Formula & Symmetry & Case & Theory & Result \\
\hline
CdTe (cadmium telluride) & P6$_{3}$mc & interstitial Cd (Cd$_{i}$) diffusion, ion charge: 2, path: the easiest & ML-r²SCAN+rVV10 on a learned potential's paths & migration barrier E$_{m}$ 0.38 eV \\
TaIrAl6 & R3m & - & ML-r2SCAN & plasma frequency 2.32 eV \\